Q: What does ML-r²SCAN+rVV10 give for Ba2 S4 Sr1 Y1 in P2/m?
A: The reflectivity at 450 nm is 10.7 %.

Task: estimate the ML-DFT-r2SCAN result for Ga1 In2 Pt3 in Cmmm.
Answer: reflectivity at 450 nm 49.4 %

Task: estimate the ML-DFT-r2SCAN result for LiY2FeCuNi in Cm.
Answer: reflectivity at 450 nm 54.1 %

Q: What does ML-DFT-r2SCAN give for In2 Ni1 Pd5 in P4/mmm?
A: The reflectivity at 450 nm is 57.9 %.

Q: What does ML-DFT-r2SCAN give for Cd1 Si1 Yb1 in P-62m?
A: The reflectivity at 450 nm is 56.1 %.

Task: estimate the ML-DFT-r2SCAN result for Fe5AgMg4 in P4/mmm.
Answer: reflectivity at 450 nm 52.0 %

Task: estimate the ML-r²SCAN+rVV10 result for Nb7 Sb8 Sr6 V1 in P4/mbm.
Answer: reflectivity at 450 nm 40.9 %

Q: What does ML-DFT-r2SCAN give for CaYRhIn in Amm2?
A: The reflectivity at 450 nm is 52.5 %.

Q: What does ML-DFT-r2SCAN give for La3 Mn1 Si2 in Pnma?
A: The reflectivity at 450 nm is 47.6 %.

Q: What does ML-DFT-r2SCAN give for Al1 Cd1 Pd2 in Fm-3m?
A: The reflectivity at 450 nm is 34.2 %.

Task: estimate the ML-DFT-r2SCAN result for Au3 Ca2 Sn6 in P-62m.
Answer: reflectivity at 450 nm 63.1 %

Task: estimate the ML-DFT-r2SCAN result for Ge3Au2Be in P4/mmm.
Answer: reflectivity at 450 nm 65.9 %

Task: estimate the ML-DFT-r2SCAN result for As10 La21 P14 V5 in Pm.
Answer: reflectivity at 450 nm 36.7 %

Task: estimate the ML-DFT-r2SCAN result for Ge1 In2 Pt5 in Cmmm.
Answer: reflectivity at 450 nm 55.1 %

Q: What does ML-DFT-r2SCAN give for Ni1 Ru2 Zn9 in P4/mmm?
A: The reflectivity at 450 nm is 45.2 %.

Q: What does ML-DFT-r2SCAN give for La7 Mg7 Pd3 Sc7 Tl1 in P4/nmm?
A: The reflectivity at 450 nm is 53.6 %.

Q: What does ML-DFT-r2SCAN give for Ir2B3 in P63/mmc?
A: The reflectivity at 450 nm is 43.0 %.

Task: estimate the ML-DFT-r2SCAN result for Ag2 Yb1 in Imma.
Answer: reflectivity at 450 nm 70.4 %

Q: What does ML-DFT-r2SCAN give for Pd6Cu5Zn in Cmmm?
A: The reflectivity at 450 nm is 55.4 %.

Task: estimate the ML-DFT-r2SCAN result for Au10 Sr1 Zn2 in Fmmm.
Answer: reflectivity at 450 nm 59.4 %

Task: estimate the ML-DFT-r2SCAN result for Mo3 Si5 Zn1 in P6_122.
Answer: reflectivity at 450 nm 49.1 %

Q: What does ML-DFT-r2SCAN give for ScZrGa2 in Cmcm?
A: The reflectivity at 450 nm is 41.9 %.

Task: estimate the ML-DFT-r2SCAN result for ordered YSe0.25S0.75 in Pm-3m.
Answer: reflectivity at 450 nm 35.6 %

Task: estimate the ML-DFT-r2SCAN result for As2 Ga3 Rh9 Y3 in P-62m.
Answer: reflectivity at 450 nm 49.7 %